Properties predicted by machine learning for real and hypothetical materials (not first-principles results):

| Crystal | Functional | Remark | Work of adhesion W$_{ad}$ for rigid separation [J m-2] |
|---|---|---|---|
| amorphous Al$_{2}$O$_{3}$/Sb$_{3}$Be interface | ML-r²SCAN | a learned potential made the glass | 1.04 |